Properties predicted by machine learning for possibly hypothetical materials:

Crystal  Space group  System  Functional  Result
BaAg$_6$Sn$_6$  Immm, no. 71  -  ML-r2SCAN  reflectance (650 nm) 69 %
KCa$_7$GaSn$_6$Te$_7$O$_{42}$  P1, no. 1  -  ML-r²SCAN+rVV10  estimated least direct gap with spin-orbit coupling 2.9 eV
Na$_2$ZnTiO$_4$  I$\bar{4}$, no. 82  at T = 300 K  ML-r2SCAN  lattice thermal diffusivity 2.4 mm²/s
LiGa$_8$Ag$_7$Te$_2$As$_2$O$_{25}$  P1, no. 1  -  ML-r2SCAN  hole density of states mass 8 m_e